Al1 Ga1 In2 S4 [I-4, #82] / ML-r2SCAN+rVV10 / conduction-band effective mass 0.51 m_e